These calculated values have been blurred a little, so none is exact

According to approximate HSE06, B on Al's site next to a vacancy of Al in w-AlN (remark: B_Al–v_Al can rearrange into a lower defect) has a (+1/0) level measured from the valence band maximum of 0.65 eV. According to approximate HSE06, Zr occupying one Al site and substitutional C on the Al site on neighbouring sites in α-Al2O3 (remark: C_Al–Zr_Al(-2) has rearranged away from the named sites; the host may rearrange around C_Al–Zr_Al(-2); C_Al–Zr_Al(-3) has rearranged away from the named sites; the host may rearrange around C_Al–Zr_Al(-3)) has a position of the -2/-3 level above the VBM of 5.78 eV. According to approximate HSE06, the Sn_Ga-V_O pair in crystalline InGaZnO4, with Ga and Zn ordered in rows has a ε(+3/+1) above the valence band maximum of 1.77 eV. At the approximate HSE06 level, a single Mg atom replacing Si as a nearest neighbour of one F atom in an interstitial position in 4H-SiC (space group P63mc) shows a position of the +1/0 level above the VBM of 0.45 eV. According to approximate HSE06, the first-neighbour pair formed by Si at a site normally held by As and substitutional Be on the B site in cubic BAs has an energy of the 0/-1 transition above the valence band top of -0.06 eV. At the approximate HSE06 level, the Mg_In-Mo_In pair in c-In2O3 (remark: at or just beyond a band edge in HSE06) shows a +1/0 charge-state transition energy above the VBM of 2.6 eV. At the approximate HSE06 level, the H_i defect adjacent to the S_N substitutional defect in wurtzite GaN shows a thermodynamic charge transition level (+2/0) from the valence band of 2.7 eV. According to approximate HSE06, the nearest-neighbour pair of substitutional Lu on the Hf site and one Sr atom in place of a host Hf atom in monoclinic HfO2 (space group P21/c) (remark: the host may rearrange around Lu_Hf–Sr_Hf(0); the host may rearrange around Lu_Hf–Sr_Hf(-1)) has a transition level above valence band (0/-1) of 0.79 eV.